C22H26Y4Se4 in P-1 by ML-r2SCAN+rVV10 → estimated gap slope with log volume 0.5 eV
Bi4Sb3P9Se24 in P21/m by ML-r2SCAN+rVV10 → estimated gap slope with log volume 1.2 eV
Fe2Cu5O10 in P-1 by ML-r2SCAN+U → estimated gap slope with log volume 0.3 eV
Ag6Y2I3Cl9 in R-3 by ML-r2SCAN+rVV10 → estimated gap slope with log volume -0.6 eV
TiSrN3 in C2/m by ML-r2SCAN meta-GGA → estimated gap slope with log volume -0.2 eV
CuSr5O6 in C2/m by ML-r2SCAN meta-GGA → estimated gap slope with log volume 1.1 eV
CuSm3GeO7 in P63 by ML-r2SCAN meta-GGA (remark: 4f levels left out) → estimated gap slope with log volume -2.9 eV
dicesium disulfide (Cs2S2) in P-62m by ML-r2SCAN+rVV10 → estimated gap slope with log volume -0.6 eV
SnCuDy3Se7 in P21/m by ML-r2SCAN meta-GGA (remark: 4f levels left out) → estimated gap slope with log volume -1.1 eV
ordered BeTe0.75S0.25 in P2/c by ML-r2SCAN+rVV10 → estimated gap slope with log volume 2.7 eV
NbAlZnO4 in Imma by ML-r2SCAN+U → estimated gap slope with log volume 0.9 eV
Ag3LiS2 in Pmma by ML-r2SCAN meta-GGA → estimated gap slope with log volume -0.2 eV
BaSbO4B in Pnma by ML-r2SCAN meta-GGA → estimated gap slope with log volume 0.4 eV
HfTiO4 in C2/c by ML-r2SCAN meta-GGA → estimated gap slope with log volume -0.8 eV
C11H12N4 in P-1 by ML-r2SCAN+rVV10 → estimated gap slope with log volume 1.2 eV
MnN2F4 in C2/m by ML-r2SCAN+U → estimated gap slope with log volume -0.5 eV